{"compound": "titanium aluminide (101)/calcium tungstate (112) (scheelite structure)", "method": "ML-r2SCAN+rVV10 with HSE06 band edges", "φBn [eV]": 0.96}
{"compound": "CaV₄O₈ (010) surface", "space_group": "Cm", "system": "from the bulk band edges", "method": "ML-r2SCAN+U", "ionization potential [eV]": 4.92}
{"compound": "ScRh₃ on aluminum nitride (101̄0)", "method": "ML-r2SCAN with HSE06 band edges", "remark": "this method failed a lab check", "φBn [eV]": 2.80}
{"compound": "FePd₆Te", "space_group": "P4/mmm", "method": "ML-r2SCAN, quasi-harmonic to first order", "mean linear thermal expansion coefficient at 300 K from r2SCAN [10⁻⁶/K]": 14.5}
{"compound": "Ce₆GaP₂", "space_group": "P6̄2m", "method": "ML-r²SCAN", "predicted energy band gap [eV]": 0.00}
{"compound": "hexagonal titanium(101̄1)/cubic lanthanum phosphide (100) stack", "method": "ML-r2SCAN+rVV10 with HSE06 band edges", "remark": "this method failed a lab check", "φBn [eV]": -0.47}
{"compound": "Cs2Pd3Se4", "space_group": "Fddd", "method": "ML-r2SCAN and r2SCAN+rVV10", "static relative permittivity": 9.6}
{"compound": "amorphous Ge₂₆As₃₆Sb₄Se₃₄ (at.%)", "method": "ML-r2SCAN+rVV10", "remark": "a learned potential made the glass", "material density [g/cc]": 4.73}
{"compound": "B₂RhF₉", "space_group": "P321", "method": "ML-r²SCAN", "remark": "without LO-TO splitting", "top zone-centre optical mode [cm^-1]": 1211}
{"compound": "K4Ca4SiGe3O14", "space_group": "Cmm2", "method": "ML-r²SCAN", "B0 [GPa]": 77}
{"compound": "AgIr₂", "space_group": "C2/m", "method": "ML-HSE06", "formation energy from the elements [eV per atom]": 0.12}
{"compound": "amorphous Mg₄₅Sb₃₂S₂₃ (at.%)", "method": "ML-r2SCAN+rVV10", "remark": "a learned potential made the glass", "formation energy per atom [eV per atom]": -0.75}